O$_{24}$WZr$_{11}$ (Pmm2) / ML-r2SCAN+U and HSE06 / thin-film piezo coefficient e31f (max.): 2.74 C/m2
La$_{3}$LiNa$_{2}$O$_{12}$Zr$_{3}$ (P4/nmm), calculated at 300 K / ML-r2SCAN / lattice heat conductivity: 2.41 W m-1 K-1
Al$_{5}$Fe$_{2}$Si (Pbam) / ML-r2SCAN / λ × ρ$_{0}$: 27.6 ×10⁻¹⁶ Ω m²
AgBa$_{2}$SbTe$_{5}$ (Pnma) / ML-r2SCAN+rVV10 and r2SCAN / sum of IR intensities: 1471 km/mol
CCa$_{2}$K$_{5}$ (R$\bar{3}$m) / ML-r2SCAN / Young's modulus: 10.5 GPa
CoGa$_{3}$Hf$_{2}$ (P6$_{3}$/mmc) / ML-r2SCAN / lowest plasmon excitation energy: 17.0 eV
CNb$_{6}$V (I4/mmm) / ML-r2SCAN / product of resistivity and electron mean free path along the most favourable axis: 9.2 ×10⁻¹⁶ Ω m²
Br$_{9}$Cl$_{3}$Li$_{4}$Pd$_{4}$ (Pca2$_{1}$) / ML-r2SCAN+rVV10 shifted to the HSE06 gap / optical absorption edge at 1 μm⁻¹ (direct transitions only): 2.56 eV